Estimates from a network trained on simulations (not calculations):

When MoTeO6 (P21) is calculated with ML-HSE, the electronic permittivity is 4.73. We ran ML-r2SCAN+rVV10 on tugarinovite-type MoO2 (100) covered by Ni (001) (remark: this method failed a lab check) and found that its work of separation is 2.26 J/m². We ran ML-r2SCAN+rVV10 on ordered Rb0.5Na0.5LiBeS2 (Cc) and found that its bulk modulus is 42.3 GPa. When Hf2PdPt9 (P4/mmm) is calculated with ML-r²SCAN, the estimated band gap is 0.00 eV. We ran ML-r²SCAN on the interface between crystalline TaV and a-ZrO2 (remark: a learned potential made the glass) and found that its unrelaxed work of separation is 3.98 J/m². When the KTaO3/SrHfO3 interface on a (001) BaSnO3 substrate is calculated with an ML model of a dielectric-dependent hybrid + spin-orbit coupling (remark: this method failed a lab check), the electron barrier from the first layer into the second is 2.40 eV. We ran ML-r2SCAN+rVV10 on I41/amd WB(001) on P63mc InN(11-20) (remark: this method failed a lab check) and found that its work of separation is 2.40 J/m². When Pd2ZrTe6 (P-31m) is calculated with ML-r2SCAN+rVV10, the shear modulus is 22.0 GPa. When ordered SrSe0.25Te0.75 (C2/m) is calculated with ML-r²SCAN, the bulk modulus is 36.6 GPa. When YS on SiGe(110) is calculated with ML-r2SCAN with HSE06 band edges (remark: this method failed a lab check), the electron barrier is 0.98 eV. We ran ML-r2SCAN+rVV10 on the (001) face of stannite Cu2BeSnS4 (from the bulk band edges) and found that its ionization energy is 4.71 eV. When hexagonal PbI2 (0001) [4H polytype]/orthorhombic Sr3As4 (110) is calculated with ML-r2SCAN+rVV10 with HSE06 band edges, the valence offset (film less substrate) is -1.93 eV. When the a-SiO2/a-HfO2 interface with B–In oxide interlayer (cation ratio 50:50) is calculated with ML-r²SCAN (remark: a learned potential made the glass; this method failed a lab check; the HfO2 is largely crystalline), the threshold shift is -0.122 V. When Ru(0001) on LiYF4(112) (scheelite structure) is calculated with ML-r2SCAN+rVV10 with HSE06 band edges, the electron barrier is 4.23 eV. When HfO2 (−111) (baddeleyite type) covered by Fe (110) is calculated with ML-r2SCAN+rVV10 with HSE06 band edges, the electron barrier is 1.89 eV. When Y2Sc4S9 (P-3c1) is calculated with ML-r²SCAN, the energy of formation is -2.23 eV/atom. We ran ML-HSE06 + spin-orbit coupling on the In0.5625Al0.125Ga0.3125As/In0.25Al0.75As0.25P0.75 interface on a (001) InP substrate (remark: this method failed a lab check) and found that its electron barrier from the first layer into the second is 0.43 eV. When amorphous Zr52La48 oxide is calculated with ML-r2SCAN+rVV10 (remark: a learned potential made the glass), the formation energy is -3.73 eV/atom. When Sr7Li4Si7Au8 (P-6m2) is calculated with ML-r2SCAN+rVV10, the bulk modulus is 62 GPa. We ran ML-r²SCAN on FeBi3Pt2 (P-31m) and found that its energy of formation is -0.11 eV/atom. When Rb3CdI5 (Pnma) is calculated with ML-r2SCAN+rVV10, the mean electron mass is 0.47 m_e. When fluorite-type CeO2 (111) covered by Be (0001) is calculated with ML-r2SCAN+rVV10 (remark: this method failed a lab check), the work of separation is 1.65 J/m². We ran ML-r2SCAN+rVV10 on Cs3YRuO6 (P1) and found that its hole mass is 11.9 m_e. We ran ML-r2SCAN+rVV10 on the (11-20) face of RbBa3TaO6 (R-3c) and found that its ionization energy is 3.28 eV.